At the ML-r²SCAN+rVV10 level, the (310) facet of AgDyMg2S4 (C2/c) (remark: 4f levels left out) shows an ionisation energy of 5.30 eV.
At the ML-r²SCAN+rVV10 level, the (01-1) facet of CeCl5Cs9I6Pd (P-1) shows an ionisation energy of 3.33 eV.
According to ML-r²SCAN+D4, the (101) facet of BaGe3S9Sr2 (P4/mmm) has an ionisation energy of 5.60 eV.
At the ML-r²SCAN+rVV10 level, the (010) facet of CsKLiO10S3 (P-1) shows an ionisation energy of 7.16 eV.
At the ML-r2SCAN level, the (010) facet of B2HgO4 (Pccn) shows an ionisation energy of 7.18 eV.
According to ML-r²SCAN+rVV10, the (001) facet of BrCrS (Pmmn) has an ionisation energy of 6.43 eV.
At the ML-r²SCAN+rVV10 level, the (100) surface of LaAgCuSiSe4 (I-4) shows an ionisation energy of 4.82 eV.
At the ML-r²SCAN+rVV10 level, the (001) facet of ClCu (Pnma) shows an ionisation energy of 5.00 eV.
At the ML-r²SCAN+rVV10 level, the (001) facet of C4H8CuN4O8 (C2/c) shows an ionisation energy of 6.21 eV.
According to ML-r2SCAN, the (101) facet of CaGeO5Zr (C2/c) has an ionisation energy of 6.48 eV.
At the ML-r2SCAN level, the (110) facet of Mg26O27Sr (F-43m) shows an ionisation energy of 5.00 eV.
According to ML-r²SCAN+U+rVV10, the (100) facet of CoC4O4·6H2O (P21/c) has an ionisation energy of 5.72 eV.
According to ML-r²SCAN+rVV10, the (01-12) facet of F2LaSe2Y (R-3m) has an ionisation energy of 5.72 eV.
At the ML-r²SCAN+U+rVV10 level, the (110) facet of Ac4O8Ti (C2/m) shows an ionisation energy of 4.12 eV.
According to ML-r2SCAN, the (116) surface of Zn2SnON2 (I-4m2) has an ionisation energy of 5.59 eV.
At the ML-r2SCAN level, the (121) facet of Mg2O4Sn (Imma) shows an ionisation energy of 5.89 eV.
At the ML-r2SCAN level, the (201) facet of LiNaO (P4/nmm) shows an ionisation energy of 3.19 eV.
According to ML-r2SCAN, the (100) facet of BaO7Si2Ti (P4bm) has an ionisation energy of 6.34 eV.
At the ML-r²SCAN+rVV10 level, the (010) facet of C16H13N3O5 (P21) shows an ionisation energy of 5.53 eV.
According to ML-r²SCAN+rVV10, the (120) surface of In2Se5 (Pnnm) has an ionisation energy of 5.62 eV.
According to ML-r²SCAN+rVV10, the (010) surface of ZnAl2GeN4 (Pmn21) has an ionisation energy of 5.89 eV.
According to ML-r2SCAN, the (110) facet of Al2Cs2OTe3 (P-1) has an ionisation energy of 4.35 eV.
According to ML-r2SCAN, the (110) facet of α-N3Na has an ionisation energy of 5.64 eV.
According to ML-r²SCAN+rVV10, the (011) facet of Bi2Se2SnTe2 (Cccm) has an ionisation energy of 5.14 eV.
At the ML-r2SCAN level, the (101) facet of AuBa2InS4 (I-4) shows an ionisation energy of 4.49 eV.
According to ML-r2SCAN, the (101) facet of Fe3K12Te10Ti3 (C2/m) has an ionisation energy of 2.63 eV.
At the ML-r2SCAN level, the (0001) facet of AgBr6RbZr (P-31c) shows an ionisation energy of 5.67 eV.
At the ML-r2SCAN level, the (31-1) facet of O6Ra2SbTl (C2/m) shows an ionisation energy of 5.79 eV.
According to ML-r²SCAN+rVV10, the (110) facet of Cu2Na4S3 (I41/a) has an ionisation energy of 3.57 eV.
At the ML-r2SCAN level, the (001) facet of AgCrP2Se6 (C2) shows an ionisation energy of 5.41 eV.
According to ML-r²SCAN+D4, the (101) facet of BrSbSe (Pnma) has an ionisation energy of 6.13 eV.
At the ML-r2SCAN level, the (110) facet of BaIn2SSe3 (Ama2) shows an ionisation energy of 6.19 eV.